{"formula": "Si4Bi3Ge", "sg": "Pmm2", "xc": "ML-DFT (r2SCAN)", "estimated bandgap energy [eV]": 0.00}
{"formula": "MoAl5 on Ge(110)", "xc": "ML-r2SCAN with HSE06 band edges", "remark": "this method failed a lab check", "n-type SBH [eV]": 0.54}
{"formula": "C12H12O3SeW", "sg": "P-1", "xc": "ML-r2SCAN+rVV10", "shear modulus G [GPa]": 5.1}
{"formula": "ZnI2·2H2O", "sg": "Immm", "xc": "ML-r2SCAN+rVV10", "electron band mass [mₑ]": 0.34}